Estimates for ideal, clean interfaces

| Crystal | Theory | Remark | Interface separation energy [J/m2] |
|---|---|---|---|
| α2-Ti3Al(0001) grown on trigonal SnS2(0001) | ML-estimated r²SCAN+rVV10 | this method failed a lab check: work of separation | 3.21 |
| Cmc21 MoP2(010) on P212121 BaGeO3(001) | ML-estimated r²SCAN+rVV10 | this method failed a lab check: work of separation | 0.33 |
| tetragonal Zr2Ni(110) grown on cubic LaRh2(111) | ML-estimated r²SCAN+rVV10 | - | 4.02 |
| orthorhombic Ni2Ge(001) grown on stannite Cu2CdSnTe4(001) | ML-estimated r²SCAN+rVV10 | this method failed a lab check: work of separation | 1.72 |
| fluorite-type NiSi2(111) grown on L12 VIr3(100) | ML-estimated r²SCAN+rVV10 | - | 4.41 |
| cubic ZrO2(110) grown on trigonal SrZn2P2(0001) | ML-estimated r²SCAN+rVV10 | - | 1.24 |
| C15 YRh2(111) grown on orthorhombic RbO(011) | ML-estimated r²SCAN+rVV10 | this method failed a lab check: work of separation | 1.09 |
| rock-salt HgPo(110) grown on γ-Sr2GeSe4(010) | ML-estimated r²SCAN+rVV10 | this method failed a lab check: work of separation | 0.69 |